Values estimated by a neural network:

[ML-r2SCAN+U] NiNbO4 [P2/c]: E(VB) − E(VB−1) in the spin channel of the valence-band maximum = 0.087 eV
[ML-r2SCAN+U] NiNb2Te2O10 [P-1]: E(VB) − E(VB−1) in the spin channel of the valence-band maximum = 0.064 eV